| Compound | Symmetry | Functional | Remark | Result |
|---|---|---|---|---|
| Zr4SnAuC2 | Amm2 | ML-DFT-r2SCAN | - | bulk modulus 147 GPa |
| SrZnMg2F8 | I-4 | ML-DFT-r2SCAN | - | electron–LO-phonon coupling constant αe 5.9 |
| Sn2AlNbO6 | R-3m | ML-DFT-r2SCAN | - | C13 44 GPa |
| CaYTe2 | P63/mmc | ML-r2SCAN+rVV10 | - | volume 30.2 A^3/atom |
| Nb2WIn | P4/mmm | ML-DFT-r2SCAN | - | imaginary dielectric function ε2 (interband only) at 2 eV 29.2 |
| Ba8Bi15Pd4Au9 | P-4m2 | ML-r2SCAN+rVV10 | - | maximum plasma energy ħω_p 3.92 eV |
| ScTlS4ICl | P2/c | ML-r2SCAN shifted to the HSE06 gap | - | long-wavelength refractive index 2.50 |
| SrLuPO5 | P3121 | ML-DFT-r2SCAN | - | highest longitudinal piezoelectric coefficient g 32 mV m/N |
| AlV2Cr8C5 | Immm | ML-DFT-r2SCAN | - | rms Fermi velocity ⟨v_F²⟩^(1/2) 1.63 ×10⁵ m/s |
| Pt(111) on ZrN(001) (rock salt structure) | - | ML-r2SCAN+rVV10 | - | interfacial spacing d 2.38 Å |
| CaCuIn6 | P4/mmm | ML-DFT-r2SCAN | - | imaginary dielectric function ε2 (interband only) at 1.25 eV 38.7 |
| PtCu2Ag5 | P4/mmm | ML-DFT-r2SCAN | - | unscreened plasma energy (minimum over polarisation directions) 6.67 eV |
| Bi2TeS2 | P321 | ML-DFT-r2SCAN | - | C12 18 GPa |
| Zr2Sc4In3Ga3 | P4/mmm | ML-DFT-r2SCAN | - | N(EF) including spin-orbit coupling 0.594 per eV per atom |
| Yb5Fe2Pd7 | P-4b2 | ML-DFT-r2SCAN | - | current spin polarization 54 % |
| Na2Nd2B3 | P4mm | ML-DFT-r2SCAN | - | reflectance at 450 nm 42.1 % |
| MnC6H18Br7 | C2/m | ML-r2SCAN+U+rVV10 | - | predicted band gap volume deformation potential 0.47 eV |
| SrZn12Sb4Au16O3 | P4/m | ML-DFT-r2SCAN | - | ρ0 × λ 20.7 ×10⁻¹⁶ Ω m² |
| Re13Ru3 | P4/mmm | ML-DFT-r2SCAN | - | current spin polarization 0 % |
| film of lutetium monosulfide (100) (Fm-3m) on hafnium oxide (111) (P21/c) | - | ML-r2SCAN+rVV10 with HSE06 band edges | this method failed a lab check | p-SBH 4.95 eV |
| Li3W2Cl9 | P63/mmc | ML-r2SCAN+U+rVV10 | - | hole density-of-states effective mass 5.8 m_0 |
| Y4CrGe3Rh2Au4 | P6/mmm | ML-DFT-r2SCAN | - | Poisson ratio 0.322 |
| CaScGe2Ga2 | P-3m1 | ML-DFT-r2SCAN | - | Im(ε) at 633 nm 19.7 |
| C8H6FCsO3 | P2/c | ML-r2SCAN with spin–orbit coupling | - | spin-splitting parameter α of the valence band 0.0000 eV Å |